Machine-learning estimates for materials that may not exist

When Cd4NiSe5 (space group P1) is calculated with ML-r2SCAN, the spacing between the uppermost valence band and the next one of like spin is 0.089 eV. We ran ML-r²SCAN+U on K3Yb2CrO6 (space group C2/m) and found that its spacing between the uppermost valence band and the next one of like spin is 0.017 eV. When C13H13CuY3O3 (space group P21) is calculated with ML-r²SCAN+rVV10, the spacing between the uppermost valence band and the next one of like spin is 0.012 eV. When Ra3PmPtRuO9 (space group C2/m) is calculated with ML-r2SCAN, the spacing between the uppermost valence band and the next one of like spin is 0.026 eV. We ran ML-r²SCAN+U on BaNaCoWO6 (space group R3m) and found that its spacing between the uppermost valence band and the next one of like spin is 0.008 eV. We ran ML-r2SCAN on CoInBiS3 (space group Cmcm) and found that its spacing between the uppermost valence band and the next one of like spin is 0.054 eV. We ran ML-r²SCAN+U on Ba2CuWO6 (space group P-1) and found that its spacing between the uppermost valence band and the next one of like spin is 0.270 eV. We ran ML-r²SCAN+rVV10 on AlCrO2I2 (space group P4mm) and found that its spacing between the uppermost valence band and the next one of like spin is 0.089 eV.